Estimated by a model fitted to DFT

estimated r2SCAN+rVV10 gives orthorhombic Ni3B(010) grown on CsCl-type TiTc(111) a work of separation of 5.1 J/m². estimated r2SCAN+rVV10 predicts that tetragonal Y2BiO2(001) grown on hexagonal Pt2Si3(10-10) has a work of separation of 2.5 J/m². estimated r2SCAN+rVV10 predicts that cubic RuAl(110) grown on hexagonal Zr3Al3C5(0001) has a work of separation of 3.5 J/m². estimated r2SCAN+rVV10 gives tetragonal Sn(110) grown on hexagonal Be(10-11) a work of separation of 1.6 J/m². estimated r2SCAN+rVV10 predicts that P63/mmc Os(0001) on R-3m Ba3V2O8(0001) (remark: this method failed a lab check: work of separation) has a work of separation of 0.5 J/m². estimated r2SCAN+rVV10 predicts that tetragonal BaTiO3(210) grown on cubic ScNiBi(110) has a work of separation of 1.6 J/m². estimated r2SCAN+rVV10 predicts that WC-type ZrTe(11-20) grown on tetragonal Ta2Se(001) has a work of separation of 0.6 J/m². estimated r2SCAN+rVV10 predicts that β-Co(110) grown on zircon-type NbBO4(110) (remark: this method failed a lab check: work of separation) has a work of separation of 1.6 J/m². estimated r2SCAN+rVV10 predicts that Pd(001)/Ti-ended CaTiO3(010) (remark: this method failed a lab check: a work of adhesion's change between two substrates) has a work of separation of 1.5 J/m². estimated r2SCAN+rVV10 predicts that D8m W5Si3(100) grown on cubic MgPd(100) has a work of separation of 2.9 J/m². estimated r2SCAN+rVV10 predicts that orthorhombic BaAg2(112) grown on B2 TbZn(110) has a work of separation of 1.7 J/m². estimated r2SCAN+rVV10 gives face-centered cubic Pt(111) grown on trigonal Tm2O2S(0001) (remark: this method failed a lab check: work of separation) a work of separation of 1.5 J/m². estimated r2SCAN+rVV10 predicts that rhombohedral NaLuS2(0001) grown on wurtzite-stannite Cu2CdSiSe4(010) has a work of separation of 0.4 J/m². estimated r2SCAN+rVV10 gives Fm-3m Ni(100) on P4/mmm TaRu(101) a work of separation of 4.9 J/m². estimated r2SCAN+rVV10 gives hexagonal Mn5Ge3(10-10) grown on monoclinic Nb2O5(100) (remark: this method failed a lab check: work of separation) a work of separation of 1 J/m². estimated r2SCAN+rVV10 gives C2/m TaSb2(001) on R-3m SrUO4(01-12) (remark: this method failed a lab check: work of separation) a work of separation of 2.5 J/m².